crystal  theory  remark  formation energy E$_{f}$ [eV/atom]
melt-quenched amorphous Co$_{0.71}$Hf$_{0.15}$B$_{0.14}$  ML-r²SCAN  a learned potential made the glass  -0.08
glassy Ta$_{0.66}$Ge$_{0.26}$Ti$_{0.05}$Nb$_{0.03}$O$_{2.345}$  ML-r2SCAN+rVV10  a learned potential made the glass  -2.72
glassy Ta$_{0.82}$Y$_{0.13}$Al$_{0.05}$O$_{2.32}$  ML-r2SCAN+rVV10  a learned potential made the glass  -3.14
glassy Mo$_{0.56}$Si$_{0.05}$P$_{0.39}$  ML-r²SCAN  a learned potential made the glass  -0.29
amorphous Co49Fe25P26  ML-r²SCAN  a learned potential made the glass  -0.19
glassy Ge$_{0.6}$Ti$_{0.4}$O$_{2}$  ML-r2SCAN+rVV10  a learned potential made the glass  -2.33
a-Al24.7Ti12.7O62.5  ML-r2SCAN+rVV10  a learned potential made the glass  -3.25
glassy C-H-B-N (23 at.% H, 18 at.% B and 14 at.% N, balance C, ρ = 2.474 g/cm³)  ML-r2SCAN+rVV10  a learned potential made the glass  0.05
glassy Si$_{0.75}$Ge$_{0.18}$Ti$_{0.07}$O$_{2}$  ML-r2SCAN+rVV10  a learned potential made the glass  -2.77
amorphous Hf55La33Fe12 oxide  ML-r2SCAN+rVV10  a learned potential made the glass  -3.61
glassy Co$_{0.5}$B$_{0.42}$C$_{0.08}$  ML-r²SCAN  a learned potential made the glass  0.04
glassy Zr$_{0.6}$Hf$_{0.33}$Al$_{0.07}$O$_{1.965}$  ML-r2SCAN+rVV10  a learned potential made the glass  -3.66
glassy Al$_{0.62}$Sr$_{0.34}$Zr$_{0.04}$O$_{1.35}$  ML-r2SCAN+rVV10  a learned potential made the glass  -3.28
glassy Zn$_{0.75}$W$_{0.15}$Ga$_{0.1}$O$_{1.35}$  ML-r2SCAN+rVV10  a learned potential made the glass  -1.78
glassy Ge$_{0.19}$Se$_{0.81}$  ML-r2SCAN+rVV10  a learned potential made the glass  -0.08
amorphous Si80C20 at 2.224 g/cm³  ML-r2SCAN+rVV10  a learned potential made the glass  0.33
glassy hafnium aluminum zirconium lanthanum oxynitride (Al/(Hf+Al+Zr+La) = 0.23, Zr/(Hf+Al+Zr+La) = 0.13, La/(Hf+Al+Zr+La) = 0.07, N/(N+O) = 0.83)  ML-r2SCAN+rVV10  a learned potential made the glass  -1.97
amorphous Ge18Sb27Te42S13  ML-r2SCAN+rVV10  a learned potential made the glass  -0.02
amorphous Al77Hf17W6 oxide  ML-r2SCAN+rVV10  a learned potential made the glass  -3.22
amorphous Y12Ag16Ca54Se18  ML-r2SCAN+rVV10  a learned potential made the glass  -0.60
glassy Al$_{0.65}$Hf$_{0.18}$Zr$_{0.17}$O$_{1.675}$  ML-r2SCAN+rVV10  a learned potential made the glass  -3.40
amorphous Ti26Ge8Se50Te16  ML-r2SCAN+rVV10  a learned potential made the glass  -0.70
glassy Si$_{0.55}$La$_{0.29}$Ti$_{0.16}$O$_{1.855}$  ML-r2SCAN+rVV10  a learned potential made the glass  -3.28
glassy Ta$_{0.66}$Ge$_{0.34}$O$_{2.33}$  ML-r2SCAN+rVV10  a learned potential made the glass  -2.62